Within ML-r2SCAN, Ga3Pd12Mg in P4/mmm, no. 123 is found to have a largest intraband plasma frequency of 4.47 eV. Zn2SrO3 in Immm, no. 71 was studied in ML-PBEsol, where its estimated minimum direct band gap equals 1.84 eV. Al2Y6CN in Fm-3m, no. 225 was studied in ML-r2SCAN, where its imaginary dielectric function ε_2 (interband only) at 0.5 eV equals 1.17. A neutral Ag vacancy in Ag2CdSiS4 in I-42m (Ag-rich) was studied in ML-r2SCAN, where its unrelaxed defect formation energy equals 0.94 eV.